an ML model of a dielectric-dependent hybrid + SOC predicts that the Ca0.5Sr0.5SnO3/NaSbO3 heterojunction on SrTiO3(001) (remark: this method failed a lab check) has a conduction band offset (NaSbO3 relative to Sr0.5Ca0.5SnO3) of -1.84 eV.

an ML model of a dielectric-dependent hybrid + SOC gives the BaTiO3/Pb0.5Ba0.5HfO3 heterojunction on Ba0.5Pb0.5Zr0.5Ge0.5O3(001) (remark: this method failed a lab check) a conduction band offset (Ba0.5Pb0.5HfO3 relative to BaTiO3) of 1.18 eV.

an ML model of a dielectric-dependent hybrid + SOC predicts that the BiLu0.5Sc0.5O3/Ba0.5Sr0.5Sn0.25Ti0.75O3 heterojunction on Ba0.5Sr0.5Sn0.25Ge0.75O3(001) (remark: this method failed a lab check) has a conduction band offset (Ba0.5Sr0.5Sn0.25Ti0.75O3 relative to BiSc0.5Lu0.5O3) of -1.00 eV.

an ML model of a dielectric-dependent hybrid + SOC gives the Sr0.5Ba0.5TiO3/BaSn0.5Zr0.5O3 heterojunction on BaZr0.75Hf0.25O3(001) (remark: this method failed a lab check) a conduction band offset (BaZr0.5Sn0.5O3 relative to Ba0.5Sr0.5TiO3) of 2.64 eV.

an ML model of a dielectric-dependent hybrid + SOC gives Ba0.5Pb0.5ZrO3/CaZrO3 on Ba0.5Sr0.5Hf0.75Sn0.25O3(001) (remark: this method failed a lab check) a conduction band offset (CaZrO3 relative to Ba0.5Pb0.5ZrO3) of 0.89 eV.

an ML model of a dielectric-dependent hybrid + SOC predicts that the β-Al1.25In0.25Ga0.5O3/β-AlGa0.5In0.5O3 heterojunction on β-Al0.25Ga1.75O3(001) (remark: this method failed a lab check) has a conduction band offset (β-AlIn0.5Ga0.5O3 relative to β-Al1.25In0.25Ga0.5O3) of -0.55 eV.

an ML model of a dielectric-dependent hybrid + SOC gives Ba0.5Pb0.5HfO3/PbTi0.5Ge0.5O3 on PrScO3(001) (remark: this method failed a lab check) a conduction band offset (PbTi0.5Ge0.5O3 relative to Ba0.5Pb0.5HfO3) of -0.71 eV.

an ML model of a dielectric-dependent hybrid + SOC predicts that YScO3/SrSn0.5Ti0.5O3 on LaInO3(001) (remark: this method failed a lab check) has a conduction band offset (SrSn0.5Ti0.5O3 relative to YScO3) of -1.60 eV.

an ML model of a dielectric-dependent hybrid + SOC gives the SrSnO3/BaTi0.75Hf0.25O3 heterojunction on PrScO3(001) (remark: this method failed a lab check) a conduction band offset (BaHf0.25Ti0.75O3 relative to SrSnO3) of -0.23 eV.

an ML model of a dielectric-dependent hybrid + SOC gives YInO3/Ba0.5Ca0.5Sn0.25Ge0.75O3 on BiScO3(001) (remark: this method failed a lab check) a conduction band offset (Ba0.5Ca0.5Sn0.25Ge0.75O3 relative to YInO3) of -2.65 eV.

an ML model of a dielectric-dependent hybrid + SOC gives the SrSnO3/BaSn0.25Hf0.75O3 heterojunction on PbHf0.25Sn0.75O3(001) (remark: this method failed a lab check) a conduction band offset (BaHf0.75Sn0.25O3 relative to SrSnO3) of 2.27 eV.

an ML model of a dielectric-dependent hybrid + SOC predicts that the KTaO3/SrSnO3 heterojunction on AgNbO3(001) (remark: this method failed a lab check) has a conduction band offset (SrSnO3 relative to KTaO3) of 0.42 eV.

an ML model of a dielectric-dependent hybrid + SOC gives the LaGaO3/CaTi0.25Zr0.75O3 heterojunction on SrTiO3(001) (remark: this method failed a lab check) a conduction band offset (CaZr0.75Ti0.25O3 relative to LaGaO3) of -0.92 eV.

an ML model of a dielectric-dependent hybrid + SOC predicts that Ca0.5Pb0.5HfO3/BaSnO3 on La0.5Y0.5Ga0.75In0.25O3(001) (remark: this method failed a lab check) has a conduction band offset (BaSnO3 relative to Ca0.5Pb0.5HfO3) of -2.38 eV.

an ML model of a dielectric-dependent hybrid + SOC gives the NaSbO3/Bi0.5La0.5InO3 heterojunction on LaSc0.25In0.75O3(001) (remark: this method failed a lab check) a conduction band offset (La0.5Bi0.5InO3 relative to NaSbO3) of 2.53 eV.

an ML model of a dielectric-dependent hybrid + SOC gives the CaHf0.25Zr0.75O3/NaSb0.5Ta0.5O3 heterojunction on SrTiO3(001) (remark: this method failed a lab check) a conduction band offset (NaTa0.5Sb0.5O3 relative to CaZr0.75Hf0.25O3) of -1.26 eV.

an ML model of a dielectric-dependent hybrid + SOC predicts that Ba0.5Pb0.5Hf0.5Ti0.5O3/Ba0.5Ca0.5SnO3 on SrTiO3(001) (remark: this method failed a lab check) has a conduction band offset (Ba0.5Ca0.5SnO3 relative to Ba0.5Pb0.5Hf0.5Ti0.5O3) of -0.47 eV.

an ML model of a dielectric-dependent hybrid + SOC predicts that the β-Ga1.5Al0.5O3/β-In0.5Al1.5O3 heterojunction on β-Al0.5In0.25Ga1.25O3(001) (remark: this method failed a lab check) has a conduction band offset (β-Al1.5In0.5O3 relative to β-Al0.5Ga1.5O3) of 0.46 eV.

an ML model of a dielectric-dependent hybrid + SOC predicts that the La0.5Bi0.5Al0.75Sc0.25O3/LaSc0.5Al0.5O3 heterojunction on Ba0.5Sr0.5TiO3(001) (remark: this method failed a lab check) has a conduction band offset (LaAl0.5Sc0.5O3 relative to La0.5Bi0.5Al0.75Sc0.25O3) of 1.80 eV.

an ML model of a dielectric-dependent hybrid + SOC predicts that the PbTi0.5Sn0.5O3/SrTi0.5Sn0.5O3 heterojunction on GdScO3(001) (remark: this method failed a lab check) has a conduction band offset (SrSn0.5Ti0.5O3 relative to PbSn0.5Ti0.5O3) of 0.96 eV.

an ML model of a dielectric-dependent hybrid + SOC gives β-Ga2O3/β-AlIn0.25Ga0.75O3 on β-Al0.5Ga1.5O3(010) (remark: this method failed a lab check) a conduction band offset (β-AlIn0.25Ga0.75O3 relative to β-Ga2O3) of 0.61 eV.

an ML model of a dielectric-dependent hybrid + SOC predicts that the BiSc0.75Al0.25O3/PbSnO3 heterojunction on SrSnO3(001) (remark: this method failed a lab check) has a conduction band offset (PbSnO3 relative to BiAl0.25Sc0.75O3) of -0.36 eV.

an ML model of a dielectric-dependent hybrid + SOC gives La0.5Y0.5ScO3/YSc0.5In0.5O3 on K0.5Ag0.5Ta0.5Nb0.5O3(001) (remark: this method failed a lab check) a conduction band offset (YSc0.5In0.5O3 relative to La0.5Y0.5ScO3) of 0.10 eV.

an ML model of a dielectric-dependent hybrid + SOC predicts that the β-AlGaO3/β-In0.5Al0.5GaO3 heterojunction on β-Al0.25Ga1.75O3(001) (remark: this method failed a lab check) has a conduction band offset (β-Al0.5In0.5GaO3 relative to β-AlGaO3) of -0.98 eV.